Machine-learning estimates for materials that may not exist (not simulated directly)

At the ML-r2SCAN+rVV10 level, NaBaSnTaO6 (P4/nmm) shows a predicted band gap of 4.09 eV.
At the ML-r²SCAN level, ordered Ga2.5Al0.5Rh2 (Amm2, no. 38) shows a predicted band gap of 0.00 eV.
At the ML-r2SCAN+rVV10 level, Cs4PTe3 (R-3m, no. 166) shows a predicted band gap of 0.74 eV.
According to ML-r²SCAN, Ca12In3GeC (P4/mmm) has a predicted band gap of 0.00 eV.